| crystal | space group | method | remark | highest zone-center phonon frequency [cm⁻¹] |
|---|---|---|---|---|
| arsenic monoselenide (AsSe) | P21/c | ML-r2SCAN+rVV10 | without LO-TO splitting | 283 |
| NaLi3AlB3H16O16 | Pbca | ML-r2SCAN | without LO-TO splitting | 3655 |
| Tl2CuF8 | Aea2 | ML-r2SCANh | without LO-TO splitting | 556 |
| Ba2AlVS5 | Ima2 | ML-r2SCAN+U | without LO-TO splitting | 487 |
| YGaO3 | Pnma | ML-r2SCAN | without LO-TO splitting | 675 |
| BeZnZr2P4 | I-4 | ML-r2SCAN+rVV10 | without LO-TO splitting | 495 |
| CoSb2S4 | Pnma | ML-r2SCAN | without LO-TO splitting | 351 |
| Ti3InC | Im-3 | ML-r2SCAN | without LO-TO splitting | 627 |
| Na5Fe3Sb2O10 | P1 | ML-r2SCAN+U | without LO-TO splitting | 636 |
| BaTeF6 | C2/m | ML-r2SCAN | without LO-TO splitting | 507 |
| Y2Ti4O11 | R-3c | ML-r2SCAN | without LO-TO splitting | 792 |
| RbMoO3F | P21/m | ML-r2SCAN | without LO-TO splitting | 985 |